Estimated by a model fitted to DFT

According to ML-HSE06, Mo migration by the vacancy mechanism in C [Fd-3m] (diamond-cubic, on C's site, paired with a vacancy of C, charge -2) has a migration barrier of 7.83 eV.
At the ML-predicted HSE06 level, Mn interstitial, q = -1 in SiC [P63mc] (4H) shows a kinetic barrier to long-range diffusion of 2.62 eV.